| compound | symmetry | method | remark | predicted band gap [eV] |
|---|---|---|---|---|
| Rb2PaBr6 | P-31m | ML-HSE06 | - | 3.30 |
| Na2NiInF7 | Pnma | ML-HSE06 | - | 5.41 |
| Li2PbUSe4 | P2/m | ML-HSE06 | - | 1.80 |
| Tm2O2(CN2) | P-3m1 | ML-HSE06 | 4f levels left out | 5.33 |
| WMoO4 | P-6m2 | ML-HSE06+D3 | - | 0.87 |
| C13H17BO3 | P-1 | ML-HSE06 | - | 4.36 |
| In10As11P11O48 | C2 | ML-HSE06 | - | 3.22 |
| Sr4O(O2)3 | P4mm | ML-PBE0 | - | 5.14 |
| AcMgGeBr | R-3m | an ML model of an optimally tuned hybrid with spin-orbit coupling | - | 1.40 |
| CdIn4Ga2Hg2Te12 | Cm | ML-HSE06 | - | 1.14 |
| glaserite-type Na2BaMg(PO4)2 | P-3m1 | ML-HSE06 | - | 6.98 |
| C17H12O3S | P21 | ML-GW (G0W0 from HSE06) | - | 5.05 |